Estimates, from a fitted model

For each compound: ML-estimated linear thermal expansion coefficient [×10⁻⁶ K⁻¹]; ML-estimated highest optical phonon frequency [cm-1]; ML-estimated Debye θ [kelvin]; ML-estimated shear modulus G [gigapascals]; ML-estimated enthalpy of formation ΔH_f [eV/atom]
Fe0.41Rh1.59 [Pm-3m] | 9.2, 230, 429, 121, -0.05
SiC0.99S0.01 | 2.5, 878, 1100, 187, -0.36
CdPd2Al | 15.3, 271, 253, 39.9, -0.68
CdGd2EuO5 | 9.9, 590, 335, 56, -3.2
N0.6Hg0.4I | 31.9, 883, 98.5, 6.6, 0.14
InScTiC | 10.0, 582, 450, 78, -0.71
Tl2TiSe2 | 17.7, 266, 137, 15.9, -0.75
KTbS2O8 | 18.2, 1202, 356, 25.2, -2.4